ML-DFT-HSE06 gives TaMn₂Se₂S in No. 11 an estimated band-gap energy of 0.05 eV. ML-DFT-HSE06 predicts that Cs₃Zr₂I₉ in No. 194 has an estimated band-gap energy of 1.07 eV.